Rough figures, taken from calculations and perturbed at random

N on O's site next to Ta on Hf's site in HfO2 (Pca21) was studied in approximate HSE06 hybrid DFT (remark: some electrons of N_O–Ta_Hf(-5) may be the host's own; N_O–Ta_Hf(-5) may not be converged; some electrons of N_O–Ta_Hf(-6) may be the host's own; N_O–Ta_Hf(-6) may not be converged), where its E(-6/-5) - E_VBM equals 6.02 eV.
The Ga vacancy adjacent to substitutional Te on the P site in zinc-blende GaP was studied in approximate HSE06 hybrid DFT, where its E(-1/0) - E_VBM equals 0.7 eV.
Si on In's site next to Zn on In's site in bixbyite In2O3 (Ia-3) was studied in approximate HSE06 hybrid DFT, where its E(0/+1) - E_VBM equals 0.65 eV.
Within approximate HSE06 hybrid DFT, interstitial H in wurtzite AlN (P63mc) is found to have an E(-1/+1) - E_VBM of 3.62 eV.